Estimated by a model fitted to DFT

At the ML-estimated r2SCAN+rVV10 level, β-Ta2N(0001) on a trigonal MgCl2(0001) substrate (remark: this method failed a lab check: work of separation) shows an interface separation energy of 0.16 J m-2.
At the ML-estimated r2SCAN+rVV10 level, orthorhombic Zr2Se(100) on a cubic NiMnSb(111) substrate shows an interface separation energy of 2.14 J m-2.
At the ML-estimated r2SCAN+rVV10 level, P63/mcm Ti5Si3(0001) on P63/m Sr3GaN3(0001) (remark: this method failed a lab check: work of separation) shows an interface separation energy of 2.78 J m-2.
At the ML-estimated r2SCAN+rVV10 level, cubic SrHg(110) on a cubic CdTe(110) substrate (remark: this method failed a lab check: work of separation) shows an interface separation energy of 1.03 J m-2.
According to ML-estimated r2SCAN+rVV10, cubic LaB6(111) on a cubic VN(100) substrate has an interface separation energy of 1.31 J m-2.
At the ML-estimated r2SCAN+rVV10 level, cubic YSb(100) on a bcc W(100) substrate shows an interface separation energy of 3.57 J m-2.
According to ML-estimated r2SCAN+rVV10, bcc Ta(110) on an orthorhombic Sr2Ta2O7(010) substrate (remark: this method failed a lab check: work of separation) has an interface separation energy of 1.45 J m-2.
At the ML-estimated r2SCAN+rVV10 level, orthorhombic PtGe2(010) on a fcc Cu(100) substrate shows an interface separation energy of 2.58 J m-2.
According to ML-estimated r2SCAN+rVV10, α-B6O(10-11) on an orthorhombic SnS(100) substrate has an interface separation energy of 1.63 J m-2.
According to ML-estimated r2SCAN+rVV10, tetragonal ZrO2(001) on a tetragonal ThOTe(001) substrate has an interface separation energy of 0.28 J m-2.
At the ML-estimated r2SCAN+rVV10 level, rhombohedral Y2C(10-14) on a monoclinic Ta6S(001) substrate shows an interface separation energy of 2.93 J m-2.
At the ML-estimated r2SCAN+rVV10 level, P63/mmc Ru(10-10) on P-31m CaSb2O6(11-20) (remark: this method failed a lab check: work of separation) shows an interface separation energy of 2.78 J m-2.
According to ML-estimated r2SCAN+rVV10, Im-3m Cr(110) on Pnma LaYO3(100) (remark: this method failed a lab check: work of separation) has an interface separation energy of 1.99 J m-2.
According to ML-estimated r2SCAN+rVV10, hexagonal Be(0001) on a hexagonal WSe2(0001) substrate (remark: this method failed a lab check: work of separation) has an interface separation energy of 0.37 J m-2.
According to ML-estimated r2SCAN+rVV10, cubic Nb3Ge(100) on a cubic SrO(100) substrate (remark: this method failed a lab check: work of separation) has an interface separation energy of 1.64 J m-2.
According to ML-estimated r2SCAN+rVV10, hexagonal Ti(0001) on an orthorhombic Ni2Ge(101) substrate has an interface separation energy of 4.48 J m-2.
At the ML-estimated r2SCAN+rVV10 level, bcc Li(110) on an orthorhombic YGe(001) substrate shows an interface separation energy of 1.44 J m-2.
According to ML-estimated r2SCAN+rVV10, Ir(001) on MoN-ended MoN(11−20) (δ-MoN structure) (remark: this method has passed no lab check, and failed one on pairs that react) has a work of interfacial separation per unit area of 4.43 J m-2.
According to ML-estimated r2SCAN+rVV10, rhombohedral Bi(0001) on a SiC(110) [F-43m] substrate (remark: this method failed a lab check: work of separation) has an interface separation energy of 1.08 J m-2.
At the ML-estimated r2SCAN+rVV10 level, I4/mmm In(110) on P6/mmm VB2(10-12) shows an interface separation energy of 2.52 J m-2.
According to ML-estimated r2SCAN+rVV10, Pna21 BeSiN2(100) on R-3c RhF3(01-12) has an interface separation energy of 1.98 J m-2.
According to ML-estimated r2SCAN+rVV10, Pm-3m CuAu3(110) on P4/nmm LaCuOSe(100) (remark: this method failed a lab check: work of separation) has an interface separation energy of 1.29 J m-2.
According to ML-estimated r2SCAN+rVV10, fcc Ag(100) on an antifluorite Mg2Si(110) substrate (remark: this method failed a lab check: work of separation) has an interface separation energy of 1.68 J m-2.
According to ML-estimated r2SCAN+rVV10, CrB-type NiB(111) on an orthorhombic W2C(111) substrate has an interface separation energy of 4.11 J m-2.